| Formula | Space group | System | Functional | Remark | Formation energy at the VBM for charge state -1 [eV] |
|---|---|---|---|---|---|
| HgZn2SeS2 | Cmc21 | interstitial H, in the growth that favours it most | ML-r2SCAN+rVV10 with HSE06 band edges | further charges may be stable | 3.8 |